GaAs–Al0.75Ga0.25As0.5Sb0.5 heterointerface, coherently strained to (001)-oriented GaAs
functional: ML-HSE06 + spin-orbit coupling
estimated bandgap of Al0.75Ga0.25As0.5Sb0.5: 1.14 eV

Na3RuO3F3 [R3]
functional: ML-r²SCAN
width of the magnon spectrum: 6.5 meV

ordered Mg0.75Zn0.25Te [P-43m]
functional: ML-r²SCAN
E_ZPE: 28.2 meV atom⁻¹

K2Tl2GeCl6 [C2/m]
functional: ML-r²SCAN+rVV10
energy offset between the first and second valence bands: 0.854 eV